ML estimates for possibly hypothetical materials (not first-principles results):

ML-r2SCAN+U shifted to the HSE06 gap run on Ca3NiO4 [R-3c] finished: direct-transition absorption onset at α = 10 × 10⁴ cm⁻¹ = 5.06 eV
ML-r2SCAN shifted to the HSE06 gap run on ZnBF4 [P21/c] finished: direct-transition absorption onset at α = 10 × 10⁴ cm⁻¹ = 6.17 eV
ML-r2SCAN shifted to the HSE06 gap run on CaPCl [P21/m] finished: direct-transition absorption onset at α = 10 × 10⁴ cm⁻¹ = 2.35 eV
ML-r2SCAN shifted to the HSE06 gap run on Li2TiV2O8 [Cm] finished: direct-transition absorption onset at α = 10 × 10⁴ cm⁻¹ = 4.54 eV
ML-r2SCAN shifted to the HSE06 gap run on Ra2SrW3N8 [I4mm] finished: direct-transition absorption onset at α = 10 × 10⁴ cm⁻¹ = 2.62 eV
ML-r2SCAN shifted to the HSE06 gap run on Bi3O5 [Cc] finished: direct-transition absorption onset at α = 10 × 10⁴ cm⁻¹ = 2.27 eV
ML-r2SCAN shifted to the HSE06 gap run on CrIn7Tc8Cl8O32 [C2/m] finished: direct-transition absorption onset at α = 10 × 10⁴ cm⁻¹ = 2.49 eV
ML-r2SCAN shifted to the HSE06 gap run on Rb3NaRe6(CN)6S8 [Pmna] finished: direct-transition absorption onset at α = 10 × 10⁴ cm⁻¹ = 3.49 eV
ML-r2SCAN shifted to the HSE06 gap run on AgGaTe2 [I-42d] finished: direct-transition absorption onset at α = 10 × 10⁴ cm⁻¹ = 2.31 eV
ML-r2SCAN shifted to the HSE06 gap run on BaIr4In2Ge4 [P21/c] finished: direct-transition absorption onset at α = 10 × 10⁴ cm⁻¹ = 1.21 eV
ML-r2SCAN shifted to the HSE06 gap run on SrGaSbO5 [P21212] finished: direct-transition absorption onset at α = 10 × 10⁴ cm⁻¹ = 5.36 eV
ML-r2SCAN+rVV10 shifted to the HSE06 gap run on RbNa2SmI6 [R3] finished: direct-transition absorption onset at α = 10 × 10⁴ cm⁻¹ = 4.60 eV
ML-r2SCAN shifted to the HSE06 gap+SOC run on K2MgRuH6 [P-3m1] finished: direct-transition absorption onset at α = 10 × 10⁴ cm⁻¹ = 5.12 eV
ML-r2SCAN shifted to the HSE06 gap run on BiCO [C2/m] finished: direct-transition absorption onset at α = 10 × 10⁴ cm⁻¹ = 3.28 eV
ML-r2SCAN+U shifted to the HSE06 gap run on HgMn(SeO4)2 [C2/m] finished: direct-transition absorption onset at α = 10 × 10⁴ cm⁻¹ = 4.68 eV
ML-r2SCAN+rVV10 shifted to the HSE06 gap run on Sc(OH)I2·5H2O [P-1] finished: direct-transition absorption onset at α = 10 × 10⁴ cm⁻¹ = 4.97 eV